These calculated values have been blurred a little, so none is exact

Task: estimate the approximate HSE06 result for F on O's site next to Ti on Hf's site in HfZrO4 (space group Pc) (an ordered alloy).
Answer: energy lowering upon pairing, F_O(+1) + Ti_Hf(-2) → F_O–Ti_Hf(-1) 1.14 eV

Q: What does approximate HSE06 give for La on Hf's site next to S on O's site in monoclinic HfO2 (remark: a level of La_Hf–S_O may be missing)?
A: The binding energy (positive if they attract) (La_Hf(-1) + S_O(0) → La_Hf–S_O(-1)) is 0.51 eV.

Task: estimate the approximate HSE06 result for the first-neighbour pair formed by substitutional P on the C site and As at a site normally held by C in cubic diamond (C) (remark: As_C–P_C(-2) has rearranged away from the named sites; the host may rearrange around As_C–P_C(-2)).
Answer: binding energy (positive if they attract) (As_C(0) + P_C(0) + 2 e⁻ → As_C–P_C(-2)) 2.91 eV

Task: estimate the approximate HSE06 result for the P_Si-P_Si complex in α-quartz SiO2 (remark: the host may rearrange around P_Si–P_Si(0)).
Answer: fixed-charge binding energy for P_Si(-1) + P_Si(+1) → P_Si–P_Si(0) 2.35 eV

Q: What does approximate HSE06 give for P at a site normally held by Ge with the P-on-Ge substitution as its nearest neighbour in zinc-blende SiGe (an ordered alloy) (remark: P_Ge–P_Ge(0) can rearrange into a lower defect; P_Ge–P_Ge can rearrange into a lower defect)?
A: The binding energy with the Fermi level at the conduction band's bottom is -0.24 eV.

Q: What does approximate HSE06 give for C replacing a N atom next to S on the N site in w-AlN?
A: The binding energy with the Fermi level at mid-gap is 0.66 eV.

Q: What does approximate HSE06 hybrid DFT give for a complex of substitutional vanadium on the silicon site and an interstitial fluorine atom in 4H-silicon carbide?
A: The E_bind for (vanadium_Si–F_i)[1+] from vanadium_Si[0] + F_i[1+] (positive = bound) is 1.36 eV.

Q: What does approximate HSE06 give for Be on Ga's site next to Te on As's site in In0.5Ga0.5As, with In and Ga in alternate (001) planes (the real alloy is mostly random)?
A: The binding energy (positive if they attract) (between neutral defects) is 1.23 eV.

Q: What does approximate HSE06 give for a single F atom replacing O next to a single H interstitial in α-quartz GeO2?
A: The binding energy (positive if they attract) (F_O(-1) + H_i(+1) → F_O–H_i(0)) is 1.2 eV.

Task: estimate the approximate HSE06 result for the F interstitial and Mn occupying one Ga site on neighbouring sites in wurtzite GaN (remark: Mn_Ga–F_i can rearrange into a lower defect; F_i can rearrange into a lower defect).
Answer: binding energy (attraction positive) for Mn_Ga(+1) + F_i(+1) → Mn_Ga–F_i(+2) 0.13 eV

Task: estimate the approximate HSE06 result for Ge substituting for Y adjacent to the N_O substitutional defect in cubic Y2O3 (space group Ia-3).
Answer: association energy for Ge_Y(+1) + N_O(+3) → Ge_Y–N_O(+4) 1.04 eV

Task: estimate the approximate HSE06 result for a nearest-neighbor pair of Si at a La site and a Hf atom occupying a La site in hexagonal La2O3 (space group P-3m1) (remark: the host may rearrange around Hf_La–Si_La(+4)).
Answer: fixed-charge binding energy for Hf_La(+1) + Si_La(+1) + 2 h⁺ → Hf_La–Si_La(+4) 0.38 eV